At the ML-DFT (r2SCAN) level, tetragonal B<sub>4</sub>C<sub>2</sub>Nb<sub>7</sub>Sc (P4/nmm, no. 129) shows an intrinsic resistivity at 300 K of 48 μΩ·cm.
According to ML-r2SCAN+rVV10, 1L MoTe<sub>2</sub> on a Ta (111) electrode has a work per unit area to rigidly separate the interface of 1.62 J m-2.
According to ML-HSE06 with spin–orbit coupling, the Al<sub>0.1875</sub>Ga<sub>0.8125</sub>N–In<sub>0.3125</sub>Al<sub>0.6875</sub>N heterointerface, strained to AlN (0001) (remark: this method failed a lab check) has a conduction-band offset (second layer minus the first layer) of -0.55 eV.
According to ML-DFT (r2SCAN), orthorhombic Ge<sub>3</sub>RhSr (Cmmm, no. 65) has an incompressibility of 84 GPa.
At the ML model of a dielectric-dependent hybrid with spin–orbit coupling level, the La<sub>0.5</sub>Bi<sub>0.5</sub>ScO<sub>3</sub>–PbTi<sub>0.5</sub>Ge<sub>0.5</sub>O<sub>3</sub> heterointerface, strained to Ba<sub>0.5</sub>Pb<sub>0.5</sub>TiO<sub>3</sub> (001) (remark: this method failed a lab check) shows a conduction-band offset (second layer minus the first layer) of -0.53 eV.
According to an ML model of a learned potential, 67.5SiO<sub>2</sub>·28.5Al<sub>2</sub>O<sub>3</sub>·4Y<sub>2</sub>O<sub>3</sub> glass has a mass density (ρ) of 2.61 g cm⁻³.
According to ML-r2SCAN+rVV10, monoclinic ZnH<sub>18</sub>C<sub>14</sub>BrO<sub>5</sub>F (C2/c, no. 15) has a shear elastic modulus of 6.1 GPa.
According to ML-DFT (r2SCAN), amorphous SiO2/HfO2 with an oxide layer of 50% Ho and 50% Po, at 10.9×10¹⁴ cations/cm² (remark: a learned potential made the glass; this method failed a lab check; the HfO2 is largely crystalline) has a ΔVt of -0.711 V.
At the ML-DFT (r2SCAN) level, tantalum containing dissolved boron at 800 kelvin shows a grain-boundary segregation free energy ΔG<sub>seg</sub> of -2.56 eV.
At the ML-r2SCAN with HSE06 band edges level, Co substituting for Ga (CoGa) in tetragonal strontium gallium tantalate (I4/m, no. 87) (remark: further charges may be stable) shows an acceptor ionization energy (0/1−) of 2.57 eV.
According to ML-DFT (r2SCAN), 57Al<sub>2</sub>O<sub>3</sub>·22Ta<sub>2</sub>O<sub>5</sub>·21Nb<sub>2</sub>O<sub>5</sub> glass (remark: a learned potential made the glass) has a static dielectric constant of 13.0.
At the ML-r2SCAN with HSE06 band edges level, Os on top of InGaAs<sub>2</sub> (001) (remark: this method failed a lab check) shows a Schottky barrier height for electrons of -0.08 eV.
According to ML-r2SCAN+rVV10, BP (110) [F-43m] on LaCuO<sub>3</sub> (11-20) [R-3c] (remark: this method failed a lab check) has an interface separation energy of 3.45 J m-2.
According to ML-hybrid DFT (HSE06), Rh on As's site in CoAs3 (Im-3) (remark: further charges may be stable) has an acceptor ionization energy (0/1−) of 0.13 eV.
At the ML-r2SCAN and r2SCAN+rVV10 level, tetragonal mercury difluoride (P4<sub>2</sub>/nmc, no. 137) shows an ε<sub>∞</sub> of 3.40.
At the ML-r2SCAN+rVV10 level, Li2Rh2SeS3 (P1) shows an effective hole mass of 1.87 m0.